Estimates for ideal, clean interfaces

When the orthorhombic CaSO₄(010)/sillenite-type Bi₁₂GeO₂₀(100) interface is calculated with estimated r2SCAN+rVV10, the ideal work of separation (W_sep) is 0.46 J/m^2. We ran estimated r2SCAN+rVV10 on P-421c Pd4Se(100) on Fm-3m Pt(110) and found that its ideal work of separation (W_sep) is 3.82 J/m^2. We ran estimated r2SCAN+rVV10 on F-43m LiZnN(110) on Fm-3m CdF2(111) and found that its ideal work of separation (W_sep) is 1.27 J/m^2. We ran estimated r2SCAN+rVV10 on R-3c LaAlO3(11-20) on Ima2 Ca2Ga2O5(010) and found that its ideal work of separation (W_sep) is 2.91 J/m^2. When the tetragonal FeNi(101)/tetragonal Cr₅B₃(112) interface is calculated with estimated r2SCAN+rVV10, the ideal work of separation (W_sep) is 4.87 J/m^2. When the Pu2C3-type Y₂C₃(110)/hexagonal In₂Se₃(101̄0) interface is calculated with estimated r2SCAN+rVV10 (remark: this method failed a lab check: work of separation), the ideal work of separation (W_sep) is 2.04 J/m^2. We ran estimated r2SCAN+rVV10 on Na(110)/Sn-ended CaSnO₃(010) (remark: this method failed a lab check: a work of adhesion's change between two substrates) and found that its separation work is 1.79 J/m^2. We ran estimated r2SCAN+rVV10 on P3112 V6C5(0001) on Fm-3m Xe(110) (remark: this method failed a lab check: work of separation) and found that its ideal work of separation (W_sep) is 0.25 J/m^2. We ran estimated r2SCAN+rVV10 on the hexagonal ZrB₂(112̄0)/tetragonal Si₃Ge(110) [diamond structure (100)] interface (remark: this method failed a lab check: work of separation) and found that its ideal work of separation (W_sep) is 3.11 J/m^2. When the hexagonal NdGa₂(101̄2)/Cu3Au-type HfIr₃(110) interface is calculated with estimated r2SCAN+rVV10, the ideal work of separation (W_sep) is 4.34 J/m^2. We ran estimated r2SCAN+rVV10 on C2/m NbAs2(10-1) on P213 CoSi(100) and found that its ideal work of separation (W_sep) is 1.79 J/m^2. We ran estimated r2SCAN+rVV10 on R-3m Sb2Te2Se(0001) on R-3 ScCl3(0001) and found that its ideal work of separation (W_sep) is 0.19 J/m^2.